MnPdPtAl (I-4m2) by ML-r²SCAN => plasma frequency ωp 4.9 eV
Bi4 Ni3 (C2/m, #12) by ML-r²SCAN => plasma frequency ωp 4.7 eV
Ge2 Mg4 Sn2 Ta3 (C2/m, #12) by ML-r²SCAN => plasma frequency ωp 3.0 eV
La6CuCa (I4/mmm) by ML-r²SCAN => plasma frequency ωp 2.5 eV
Pd5 Si2 Sr1 (Immm, #71) by ML-r²SCAN => plasma frequency ωp 4.1 eV
Au2 Ga1 Y1 (R-3m, #166) by ML-r²SCAN => plasma frequency ωp 6.0 eV
Ca3 In2 (P42/mnm, #136) by ML-r²SCAN => plasma frequency ωp 2.3 eV
Al6 Au1 Rh5 (Ima2, #46) by ML-r²SCAN => plasma frequency ωp 4.4 eV
Hf5Ge4 (P41212) by ML-r2SCAN, from the Fermi surface => average unscreened plasma frequency 2.2 eV
Sc4 Si1 V3 (Pmmm, #47) by ML-r²SCAN => plasma frequency ωp 1.9 eV
Pt4GaSi3 (Pm) by ML-r²SCAN => plasma frequency ωp 4.4 eV
Ag2 Ni7 (C2/m, #12) by ML-r²SCAN => plasma frequency ωp 5.6 eV
Mg4 Mo3 N2 S1 Te1 (Cccm, #66) by ML-r2SCAN+rVV10 => plasma frequency ωp 3.2 eV
Cu9 Sn4 Sr1 (I4/mcm, #140) by ML-r²SCAN => plasma frequency ωp 3.2 eV
Ga1 Tc2 Th2 (Immm, #71) by ML-r²SCAN => plasma frequency ωp 3.9 eV
Bi3 Mg5 (P63/mcm, #193) by ML-r²SCAN => plasma frequency ωp 2.6 eV